a HfZn2/ZnO(0001) Schottky junction was studied in ML-r²SCAN with HSE06 band edges (remark: this method failed a lab check), where its n-type SBH equals -0.94 eV. a VB2/CdZnTe2(001) Schottky junction was studied in ML-r²SCAN with HSE06 band edges (remark: this method failed a lab check), where its n-type SBH equals 0.69 eV. Within ML-r²SCAN with HSE06 band edges, Rh3Te2 on H-terminated diamond(001) (remark: this method failed a lab check) is found to have an n-type SBH of 4.91 eV. Within ML-r²SCAN with HSE06 band edges, an Au5Sn/H-terminated diamond(100) Schottky junction (remark: this method failed a lab check) is found to have an n-type SBH of 4.91 eV. Within ML-r²SCAN with HSE06 band edges, a ScPd3/AlSb(001) Schottky junction (remark: this method failed a lab check) is found to have an n-type SBH of 0.92 eV. a Nb4N5/O-terminated diamond(111) Schottky junction was studied in ML-r²SCAN with HSE06 band edges (remark: this method failed a lab check), where its n-type SBH equals 3.45 eV. a MgIn/GaN(0001) Schottky junction was studied in ML-r²SCAN with HSE06 band edges (remark: this method failed a lab check), where its n-type SBH equals 1.22 eV. a Ti2Pd/InAs(100) Schottky junction was studied in ML-r²SCAN with HSE06 band edges (remark: this method failed a lab check), where its n-type SBH equals -0.45 eV.